an ML model of a dielectric-dependent hybrid + spin-orbit coupling gives β-Al0.5In0.25Ga1.25O3/β-Al1.5In0.5O3 on β-Al1.5In0.25Ga0.25O3(−201) (remark: this method failed a lab check) a hole barrier from the first layer into the second of 0.2 eV.
an ML model of a dielectric-dependent hybrid + spin-orbit coupling predicts that the interface of Bi$_{0.5}$La$_{0.5}$ScO$_3$ with LaSc$_{0.75}$Al$_{0.25}$O$_3$ on Ba$_{0.5}$Sr$_{0.5}$Hf$_{0.75}$Ti$_{0.25}$O$_3$(001) (remark: this method failed a lab check) has a hole barrier from the first layer into the second of 0.7 eV.